# Approximate values from a learned model for materials that may not exist (not first-principles results)

[ML-r²SCAN+rVV10 with HSE06 band edges] ScSe2 (P21/c, monoclinic), F substitutional on Se, growth conditions most conducive to defect formation (remark: further charges may be stable): defect formation energy at the valence band maximum (q = +1) = 1.2 eV
[ML-DFT-r2SCAN] NbZnInCuMo6 (I-4m2, tetragonal): lightness in the CIE L*a*b* color space = 81